Surrogate-model predictions

diamond-cubic Si, v$_\text{Si}$-mediated Cd$_\text{Si}$ diffusion, charge state -1 by ML-estimated HSE06 → migration barrier 1.9 eV
anatase (TiO$_2$), sodium incorporated on the titanium sublattice neighboring tantalum incorporated on the titanium sublattice by surrogate HSE06 → pairing energy (isolated defects minus complex) for Na$_\text{Ti}^{3-}$ + Ta$_\text{Ti}^{+}$ → (Na$_\text{Ti}$–Ta$_\text{Ti}$)$^{2-}$ 0.3 eV
h-BN, scandium incorporated on the boron sublattice neighboring yttrium incorporated on the boron sublattice by ML-estimated HSE06 → pairing energy (isolated defects minus complex) for Sc$_\text{B}^{0}$ + Y$_\text{B}^{+}$ → (Sc$_\text{B}$–Y$_\text{B}$)$^{+}$ 0.95 eV
molybdenite (MoS$_2$) (space group P6$_3$/mmc, no. 194), niobium incorporated on the molybdenum sublattice neighboring zinc incorporated on the molybdenum sublattice by surrogate HSE06 → pairing energy (isolated defects minus complex) for neutral pair from neutral constituents 0.27 eV
monoclinic ZrO2 (space group P21/c), vacancy of O next to interstitial Na by ML-HSE06 (remark: shallow levels aren't counted) → (+/0) donor level above the valence band 4.6 eV
zincblende GaSb, v$_\text{Ga}$-mediated Zr$_\text{Ga}$ diffusion, charge state +2 by ML-HSE06 → migration barrier 1.92 eV
zincblende GaAs (space group F-43m, no. 216), silicon incorporated on the arsenic sublattice neighboring manganese at an interstitial site by estimated HSE06 → pairing energy (isolated defects minus complex) for Si$_\text{As}^{-}$ + Mn$_\text{i}^{2+}$ → (Si$_\text{As}$–Mn$_\text{i}$)$^{+}$ 0.93 eV
C (space group Fd-3m), interstitial F next to interstitial vanadium (V, which isn't a vacancy) by ML-estimated HSE06 (remark: shallow levels aren't counted) → (0/-) acceptor level below the conduction band 0.68 eV